Approximate values from a learned model for possibly hypothetical materials.

Task: estimate the ML-r2SCAN with HSE06 band edges result for hafnium replacing yttrium in orthorhombic YMg3N3 (Pnma) (remark: further charges may be stable).
Answer: (0/-) charge transition level above the VBM 2.99 eV

Q: What does ML-DD-RSH-CAM give for Ni on Mo's site in MoO3 (P21/m) (remark: further charges may be stable)?
A: The (0/-) charge transition level above the VBM is 2.35 eV.